# Neural-network predictions for known or invented materials

ML-r2SCAN+rVV10 with HSE06 band edges predicts that single-layer WSe$_2$/Zr(10-10) (remark: this method failed a lab check) has an electron barrier of 0.75 eV.